compound & theory & remark & CBO (second layer relative to the first layer) [eV] \\
\hline
interface of BaHf$_{0.25}$Ti$_{0.75}$O$_{3}$ with BiScO$_{3}$ (substrate: LaInO$_{3}$(001)) & an ML model of a dielectric-dependent hybrid + spin-orbit coupling & this method failed a lab check & 0.69 \\
NaNbO3/SrZr0.5Sn0.5O3 on NaNbO3(001) & an ML model of a dielectric-dependent hybrid + spin-orbit coupling & this method failed a lab check & 3.01 \\
β-Ga2O3/β-Al1.25Ga0.75O3 on β-Al0.5Sc0.25Ga1.25O3(010) & an ML model of a dielectric-dependent hybrid + spin-orbit coupling & this method failed a lab check & 1.34 \\
interface of β-Al$_{0.75}$In$_{0.5}$Ga$_{0.75}$O$_{3}$ with β-Y$_{1.5}$In$_{0.25}$Ga$_{0.25}$O$_{3}$ (substrate: β-AlYO$_{3}$(010)) & an ML model of a dielectric-dependent hybrid + spin-orbit coupling & this method failed a lab check & 1.41 \\